ML-DFT-r2SCAN gives N5 Ti4 Zr1 (I4/m) an energy width ΔE of the hyperbolic window of 0.000 eV.
ML-DFT-r2SCAN gives B3 Ga1 N9 Ti12 (I4mm) an energy width ΔE of the hyperbolic window of 0.000 eV.
ML-r2SCAN+rVV10 predicts that AsSe2 (Cmcm) has an energy width ΔE of the hyperbolic window of 0.371 eV.
ML-DFT-r2SCAN predicts that Be1 Nb5 Ru6 (Immm) has an energy width ΔE of the hyperbolic window of 0.000 eV.